{"compound": "CeSeCl", "space_group": "Pnma", "system": "(100) surface, from the bulk band edges", "method": "ML-r2SCAN+rVV10", "ionization potential (IP) [eV]": 5.49}
{"compound": "SrZnF4(001) covered by CaZnF4(001)", "method": "ML-r2SCAN+rVV10 with HSE06 band edges", "VBM of CaZnF4 relative to SrZnF4 [eV]": 0.00}
{"compound": "Ba8Ra4Si3Ge3S24", "space_group": "P21/c", "method": "ML-HSE06", "predicted electronic band gap [eV]": 3.47}
{"compound": "Ti7Ag2Sn3IrO8", "space_group": "Pm, #6", "method": "ML-r2SCAN", "predicted electronic band gap [eV]": 0.00}